# Learned estimates of DFT results for real and hypothetical materials (not first-principles results)

With ML-r2SCAN+rVV10, we obtain for BaMgP$_{4}$H$_{8}$O$_{8}$ (space group C2/c) an estimated E$_{g}$ (direct) of 6.13 eV.
With ML-r2SCAN and PBEsol+U, we obtain for NiMgCr4S8 (space group F-43m) an ε$_{ionic}$ of 2.66.
Calculations on YIrSn (space group Cmcm) with ML-r2SCAN yield an energy of the lowest plasmon mode of 15.0 eV.
Calculations on BaCN2 (space group Cm) with ML-r2SCAN shifted to the HSE06 gap yield a refractive index extrapolated to infinite wavelength of 1.85.
With ML-r2SCAN+rVV10, we obtain for TlSn$_{2}$F$_{5}$ (space group I4/mcm) a hole effective mass along c of 3.5 m₀.
With ML-r2SCAN+U and HSE06, we obtain for Dy2CoCrO6 (space group P1) a highest polar longitudinal optical phonon frequency of 721 1/cm.
With ML-r2SCAN, we obtain for CaNi$_{3}$Ir$_{2}$ (space group P6/mmm) a R(633 nm) of 64.4 %.
Calculations on Rb2Ba3Cu2Sb2S10 (space group C2/m) with ML-r2SCAN+rVV10 yield an elastic modulus (E) of 43.2 GPa.
Calculations on Y$_{5}$Pd$_{4}$Zn (space group P4/mmm) with ML-r2SCAN yield a spectral extent of optical hyperbolicity of 0.000 eV.
With ML-r2SCAN, of the electrons alone, at long wavelengths, we obtain for Ge$_{3}$Sc$_{4}$ (space group Fd$\bar{3}$m) a RI of 4.26.
With ML-r2SCAN, we obtain for Ca2GaAs3 (space group P63/mmc) a R(633 nm) of 37.0 %.
Calculations on ScAcCrN$_{4}$ (space group P2$_{1}$/m) with ML-r2SCAN shifted to the HSE06 gap yield an ideal solar cell efficiency for a 0.5 μm thick absorber with direct absorption only of 8.1 %.